a-As$_{50}$Se$_{14}$S$_{36}$; an ML model of a learned potential; mass density ρ$_{m}$: 3.53 g/cm^3
CuHf4S8 (space group P3m1); ML-r²SCAN; formation enthalpy: -1.64 eV/atom
InP (110) contacted by BeCu; ML-r2SCAN with HSE06 band edges (remark: this method failed a lab check); n-SBH: 0.24 eV
BaFeP$_{4}$O$_{12}$ (space group P6$_{3}$mc, #186); ML-HSE06; estimated band-gap energy: 3.90 eV
Mg$_{3}$TiAl$_{8}$ (space group R3m, #160); ML-r²SCAN; bulk modulus: 80 GPa
Zn0.25Cd0.75Se/In0.6875Al0.125Ga0.1875As0.75Sb0.25 on InP(001); ML-HSE06 with spin–orbit coupling (remark: this method failed a lab check); conduction band offset E$_{c}$(In$_{0.6875}$Al$_{0.125}$Ga$_{0.1875}$As$_{0.75}$Sb$_{0.25}$) − E$_{c}$(Zn$_{0.25}$Cd$_{0.75}$Se): 0.04 eV
BYNO (space group P2$_{1}$/c, #14); ML-r2SCANh (remark: without LO-TO splitting); ω$_{max}$(Γ): 812 cm-1
In0.6875Al0.3125As0.875P0.125/In0.6875Al0.3125As0.125P0.875 on In0.375Al0.625As(001); ML-HSE06 with spin–orbit coupling (remark: this method failed a lab check); valence band offset E$_{v}$(In$_{0.6875}$Al$_{0.3125}$As$_{0.875}$P$_{0.125}$) − E$_{v}$(In$_{0.6875}$Al$_{0.3125}$As$_{0.125}$P$_{0.875}$): 0.39 eV